Estimates for ideal, clean interfaces

| formula | theory | remark | ideal work of separation [J/m^2] |
|---|---|---|---|
| cubic LaTe(100) covered by hexagonal MoP(10-10) | ML-estimated r2SCAN+rVV10 | - | 2.5 |
| tetragonal InGaP2(112) [zincblende (110)] covered by TaN(10-11) (P-6m2) | ML-estimated r2SCAN+rVV10 | this method failed a lab check: work of separation | 2.8 |
| cubic InAs(111)A covered by hexagonal Zr3Al3C5(0001) | ML-estimated r2SCAN+rVV10 | this method failed a lab check: work of separation | 1.59 |
| P-6m2 MoC(10-11) on Fm-3m Ir2P(110) | ML-estimated r2SCAN+rVV10 | - | 4.18 |
| Pbam Bi2Al4O9(100) on I-42d CuAlS2(101) | ML-estimated r2SCAN+rVV10 | - | 0.75 |
| Pnma Ni2Si(100) on Fd-3m YNi2(110) | ML-estimated r2SCAN+rVV10 | - | 4.24 |
| P6422 TaSi2(10-11) on P4/mmm FeNi(001) | ML-estimated r2SCAN+rVV10 | - | 4.29 |
| CsCl-type YAg(110) covered by cubic RuAl(110) | ML-estimated r2SCAN+rVV10 | - | 3.28 |
| hexagonal Mg(10-11) covered by tetragonal CoGa3(001) | ML-estimated r2SCAN+rVV10 | - | 2.34 |
| pyrochlore Bi2Ir2O7(100) covered by cubic Mo3Ge(110) | ML-estimated r2SCAN+rVV10 | - | 3.78 |
| rhombohedral HgIn(10-14) covered by monoclinic CoGe(110) | ML-estimated r2SCAN+rVV10 | - | 2.22 |
| double perovskite Ca3WO6(10-1) covered by face-centered cubic Al(110) | ML-estimated r2SCAN+rVV10 | this method failed a lab check: work of separation | 1.62 |
| rhombohedral Ni3Se2(11-20) covered by tetragonal Ni2B(101) | ML-estimated r2SCAN+rVV10 | - | 3.62 |
| cubic LaTe(100) covered by rutile-type RuO2(100) | ML-estimated r2SCAN+rVV10 | - | 2.91 |
| CaF2-type NiSi2(110) covered by 3C-Ag(111) | ML-estimated r2SCAN+rVV10 | - | 1.97 |
| C-type Lu2Si2O7(110) covered by fcc Cu(100) | ML-estimated r2SCAN+rVV10 | this method failed a lab check: work of separation | 0.92 |
| P63/mmc Re(10-10) on I4/mmm HfH2(101) | ML-estimated r2SCAN+rVV10 | - | 3.93 |
| tetragonal NbAs(101) covered by tetragonal NbRu(101) | ML-estimated r2SCAN+rVV10 | - | 3.75 |
| cubic C(100) covered by cubic Cu3VS4(100) | ML-estimated r2SCAN+rVV10 | - | 1.82 |
| hexagonal MoC(10-10) covered by Pu2C3-type Y2C3(100) | ML-estimated r2SCAN+rVV10 | - | 3.01 |
| Fm-3m InTe(100) on Pnma NiSi(111) | ML-estimated r2SCAN+rVV10 | - | 1.62 |
| P63/mmc Zr2N2S(0001) on Fm-3m Li3Sb(111) | ML-estimated r2SCAN+rVV10 | - | 0.9 |
| tetragonal PbClF(001) covered by cubic CsBr(100) | ML-estimated r2SCAN+rVV10 | - | 0.27 |
| rhombohedral LaAlO3(10-14) covered by cubic CoSi2(110) | ML-estimated r2SCAN+rVV10 | this method failed a lab check: work of separation | 1.71 |